Compound, Symmetry, Functional, αel [Å³ per formula unit]
Zn2GeP2Se, #119, ML-HSE06, 21
Gd7HoO12, #24, ML-r2SCAN and HSE06, 35